Estimated by a model fitted to DFT

ML-predicted r2SCAN+rVV10 predicts that V(110) on BN(0001) (layered boron nitride structure) (remark: this method failed its lab check) has an interfacial work of separation of 1.14 J/m2.
ML-predicted r2SCAN+rVV10 predicts that hexagonal Dy(10-10) on tetragonal HfSiS(001) has an interfacial work of separation of 1.78 J/m2.
ML-predicted r2SCAN+rVV10 predicts that I41/amd ThCl4(101) on F-43m CdS(110) has an interfacial work of separation of 0.39 J/m2.
ML-predicted r2SCAN+rVV10 predicts that orthorhombic Ba2ZnBi2(010) on cubic BaTe(100) has an interfacial work of separation of 0.74 J/m2.
ML-predicted r2SCAN+rVV10 predicts that R-3c NaNO3(10-11) on Pbca ZnAs(001) has an interfacial work of separation of 0.25 J/m2.
ML-predicted r2SCAN+rVV10 gives Nowotny–Juza LiZnP(110) on orthorhombic Sr3GeO(100) an interfacial work of separation of 0.95 J/m2.
ML-predicted r2SCAN+rVV10 predicts that Ni(111) on Si-terminated Mo5Si3(110) (remark: this method has passed no lab check, and failed one on pairs that react) has an interfacial work of separation of 4.47 J/m2.
ML-predicted r2SCAN+rVV10 gives hexagonal La(0001) on CrSi2-type NbGe2(10-10) an interfacial work of separation of 2.89 J/m2.